H_{i} in ordered Mg0.25Zn0.75CrO4 in C2/m was studied in ML-hybrid DFT (HSE06) (remark: further charges may be stable), where its ε(0/-) − Ev equals 3.35 eV.
Sn_{Na} in SnNa2S3 in Cmc2_1 was studied in ML-hybrid DFT (HSE06) (remark: further charges may be stable), where its ε(0/-) − Ev equals 2.45 eV.
Within ML-r2SCAN with HSE06 band edges, As on Si's site in SrSiAs2 in I-42d (remark: further charges may be stable) is found to have an ε(0/-) − Ev of 0.76 eV.
Within ML-hybrid DFT (HSE06), Ga vacancy in GaTe in P63/mmc (remark: further charges may be stable) is found to have an ε(0/-) − Ev of 0.00 eV.
Within ML-r2SCAN with HSE06 band edges, V_{Ti} in Ti3Cd2O8 in P6_3mc (remark: further charges may be stable) is found to have an ε(0/-) − Ev of 1.52 eV.
Within ML-r2SCAN+rVV10 with HSE06 band edges, Li on Cd's site in CdMn2S3 in Cc (remark: further charges may be stable) is found to have an ε(0/-) − Ev of 0.53 eV.
Zn_{Sc} in Sc2Te3 in C2/m was studied in ML-DD-RSH-CAM (remark: further charges may be stable), where its ε(0/-) − Ev equals 0.00 eV.
Within ML-r2SCAN+rVV10 with HSE06 band edges, Al_{V} in VOF3 in Cmcm (remark: further charges may be stable) is found to have an ε(0/-) − Ev of 2.79 eV.
Within ML-hybrid DFT (HSE06), P_{As} in ordered ZnGe0.5Si0.5As2 in I-4 (remark: further charges may be stable) is found to have an ε(0/-) − Ev of 1.51 eV.
Within ML-hybrid DFT (HSE06), Li_{N} in pyrite PtN2 (remark: further charges may be stable) is found to have an ε(0/-) − Ev of 0.71 eV.
Within ML-r2SCAN with HSE06 band edges, O on P's site in BP in P63mc (remark: further charges may be stable) is found to have an ε(0/-) − Ev of 1.55 eV.
Within ML-r2SCAN+rVV10 with HSE06 band edges, V_{Zn} in GaZnAsTe in Pmn2_1 (remark: further charges may be stable) is found to have an ε(0/-) − Ev of 0.04 eV.
Within ML-hybrid DFT (HSE06), Ge_{i} in Ca3GeSe4 in Pmm2 (remark: further charges may be stable) is found to have an ε(0/-) − Ev of 1.41 eV.
Within ML-r2SCAN+rVV10 with HSE06 band edges, Sn_{In} in In2Te3 in I4_1md (remark: further charges may be stable) is found to have an ε(0/-) − Ev of 1.11 eV.
Within ML-r2SCAN with HSE06 band edges, Br_{Se} in Tb3ONSe2 in C2/m (remark: further charges may be stable; 4f levels left out) is found to have an ε(0/-) − Ev of 3.08 eV.
V_{H} in GaNaH4 in Pnma was studied in ML-r2SCAN with HSE06 band edges (remark: further charges may be stable), where its ε(0/-) − Ev equals 4.12 eV.
Within ML-r2SCAN with HSE06 band edges, F_{Se} in Ga4CdAs4Se in R3m (remark: further charges may be stable) is found to have an ε(0/-) − Ev of 0.83 eV.
P_{Sn} in SnMgP2 in Pmc2_1 was studied in ML-DD-RSH-CAM (remark: further charges may be stable), where its ε(0/-) − Ev equals 1.90 eV.
Within ML-r2SCAN+rVV10 with HSE06 band edges, V_{H} in NpHI3Br in P-1 (remark: further charges may be stable) is found to have an ε(0/-) − Ev of 1.45 eV.
Within ML-hybrid DFT (HSE06), Sb_{Se} in Hg3Se2Cl2 in I2_13 (remark: further charges may be stable) is found to have an ε(0/-) − Ev of 1.46 eV.
Within ML-hybrid DFT (HSE06), Fe_{Sn} in Sn2MgO5 in Cmcm (remark: further charges may be stable) is found to have an ε(0/-) − Ev of 1.48 eV.
Within ML-hybrid DFT (HSE06), C_{As} in Co5Ta4As5 in I-4 (remark: further charges may be stable) is found to have an ε(0/-) − Ev of 1.16 eV.
Within ML-hybrid DFT (HSE06), V_{Si} in SrSiO3 in C2/c (remark: further charges may be stable) is found to have an ε(0/-) − Ev of 2.72 eV.
Within ML-hybrid DFT (HSE06), Ge on Cu's site in BaCu2GeO4 in P3121 (remark: further charges may be stable) is found to have an ε(0/-) − Ev of 2.08 eV.